Machine-learning estimates for real and hypothetical materials.

Compound & Symmetry & System & Functional & Remark & Result \\
\hline
Ge$_{5}$Si$_{11}$ & Cm & N$_\text{Ge}$, at the allowed chemical potentials that minimize its formation energy & ML-r2SCAN with HSE06 band edges & further charges may be stable & formation energy with Fermi level in mid gap 3.74 eV \\
Re(0001)/Li$_{2}$CO$_{3}$(001) interface & - & - & ML-r2SCAN+rVV10 with HSE06 band edges & - & electron barrier 3.92 eV \\
Nb$_{2}$Al$_{2}$TePdO$_{11}$ & Pm & - & ML-DFT-r2SCAN & - & formation energy -2.33 eV per atom \\
Ba$_{4}$LaO$_{4}$ & I4/m & - & ML-DFT-HSE06 & - & estimated band gap 0.00 eV \\
NaRaH$_{3}$ & Pm$\bar{3}$m & - & ML-DFT-HSE06 & - & electronic permittivity 3.68 \\
P-6m2 InSe(0001) on P63/mmc MoSe2(0001) & - & - & ML-r2SCAN+rVV10 & this method failed a lab check & work of separation 0.26 J/m² \\
Nb2Se3 on 3C-SiC(001) & - & - & ML-r2SCAN with HSE06 band edges & this method failed a lab check & electron barrier 0.24 eV \\
BaSrMgWO6 & Cm & - & ML-DFT-r2SCAN & - & hole mass 2.50 m_e \\
In$_{x}$Ga$_{1-x}$P (x = 0.5625)/Si$_{1-x}$Ge$_{x}$ (x = 0.90625) heterojunction, pseudomorphic on GaAs(110) & - & - & ML-HSE06 + SOC & this method failed a lab check & hole barrier from the first layer into the second -0.92 eV \\
In$_{0.75}$Al$_{0.25}$As$_{0.3125}$P$_{0.125}$Sb$_{0.5625}$/CdS$_{0.1875}$Se$_{0.3125}$Te$_{0.5}$ heterojunction, pseudomorphic on CdSe$_{0.4375}$Te$_{0.5625}$(001) & - & - & ML-HSE06 + SOC & this method failed a lab check & hole barrier from the first layer into the second 0.70 eV \\
VAu$_{2}$/CdTe(001) & - & - & ML-DFT-r2SCAN & - & interface energy 0.68 J/m² \\
Y$_{0.7}$Si$_{0.3}$O$_{1.65}$ glass & - & - & ML-r2SCAN+rVV10 & a learned potential made the glass & density 4.50 g/cm³ \\
SiO$_{2}$ & I$\bar{4}$2d & Pt$_\text{O}$ & ML-DFT-HSE06 & further charges may be stable & transition level above valence band (+1/0) 2.02 eV \\
Cs$_{2}$KGdF$_{6}$ & I4/m & - & ML-DFT-r2SCAN & - & shear modulus 13.1 GPa \\
Ge$_{0.45}$S$_{0.4}$Al$_{0.15}$ glass & - & - & ML-r2SCAN+D3 & a learned potential made the glass & estimated gap without tail states 1.66 eV \\
orthorhombic Sc$_{2}$Se$_{3}$(001)/antiferroelectric PbZrO$_{3}$(100) junction & - & - & ML-r2SCAN+rVV10 & this method failed a lab check & work of separation 0.80 J/m² \\
La$_{2}$MgPt$_{3}$Ge$_{4}$ & Immm & - & ML-DFT-r2SCAN & - & plasma frequency 3.98 eV \\
ZnFeCrO$_{4}$(101) slab & Imma & from the bulk band edges & ML-r2SCAN+U & - & ionization energy 4.34 eV \\
Ti$_{7}$Mo$_{2}$W$_{23}$C$_{31}$(001) slab & P$\bar{1}$ & - & ML-DFT-r2SCAN & - & surface energy 2.32 J/m² \\
Al$_{2}$BiSb & I$\bar{4}$2d & C$_\text{Bi}$ & ML-DFT-HSE06 & further charges may be stable & transition level above valence band (0/-1) 0.02 eV \\
C$_{14}$H$_{19}$IN$_{2}$(11$\bar{2}$0) slab & P6$_{3}$mc & - & ML-DFT-r2SCAN & - & ionization energy 5.28 eV \\
R-3m BaTiF6(11-20) on P21/m ZrSe3(001) & - & - & ML-r2SCAN+rVV10 & this method failed a lab check & work of separation 0.22 J/m² \\
amorphous Ge38Se50Te12 & - & - & ML-r2SCAN+rVV10 & a learned potential made the glass & Young's modulus 20.9 GPa \\
BiSc$_{3}$S$_{6}$(111) slab & Ia$\bar{3}$ & - & ML-DFT-r2SCAN & - & ionization energy 5.88 eV \\
Ti$_{2}$RuO$_{7}$(100) slab & Cmc2$_{1}$ & from the bulk band edges & ML-DFT-r2SCAN & - & ionization energy 6.84 eV \\
Y$_{2}$Cd$_{3}$In$_{3}$ & Pmmm & - & ML-DFT-r2SCAN & - & shear modulus 37.4 GPa \\
TiPo$_{4}$MoSe$_{2}$(001) slab & P4/nmm & - & ML-r2SCAN+rVV10 & - & surface energy 0.20 J/m² \\
amorphous Ta30La25Hf23Si22 oxide & - & - & ML-r2SCAN with HSE06's shift & a learned potential made the glass; this method failed a lab check & estimated Tauc gap 5.19 eV \\
TaS$_{2}$/Si(100), with Pt segregated at the interface & - & - & ML-r2SCAN with HSE06 band edges & this method failed a lab check & electron barrier 0.38 eV \\
S in W at 600 K & - & - & ML-DFT-r2SCAN & - & free energy of segregation to grain boundaries -2.93 eV \\
ZrIr$_{3}$/AlP(001) & - & - & ML-r2SCAN with HSE06 band edges & this method failed a lab check & electron barrier 0.59 eV \\
RaAg$_{2}$Te$_{2}$(101) slab & Pnma & - & ML-DFT-r2SCAN & - & surface energy 0.42 J/m² \\